compound; symmetry; method; total infrared intensity [km/mol]
AgAs5S8; F-43m; ML-r2SCAN+rVV10 and r2SCAN; 9112
Ba3Ag2Ge2F8; C2/m; ML-r2SCAN+rVV10 and r2SCAN; 4591
Ba2GdF7; P21/c; ML-r2SCAN+rVV10 and HSE06; 2460
NH4VBr3; P63; ML-r2SCAN+U+rVV10 and HSE06; 5011
SrCa2Bi6S12; C2/m; ML-r²SCAN; 14189
Ho3GaO6; Pnma; ML-r2SCAN and HSE06; 7476
Cs2RbCoF6; P1; ML-r2SCAN+U and HSE06; 2053
Po2MnInO6; P1; ML-r2SCAN+U and HSE06; 8848
RbCuZrTe3; Cmcm; ML-r²SCAN; 1958
BaVAsO6; Pnma; ML-r²SCAN; 7865
Gd2NiMnO6 double perovskite; -; ML-r2SCAN+U and HSE06; 8567
Y2Mn2O7; Fd-3m; ML-PBEsol+U; 12387
FeCoW2O8; P1; ML-r2SCAN+U and HSE06; 11991
BaSbF5; P-1; ML-r2SCAN+U and HSE06; 1919
LiAlF4; P21/c; ML-r²SCAN; 1857
SrAgSbO4; P63cm; ML-r²SCAN; 3792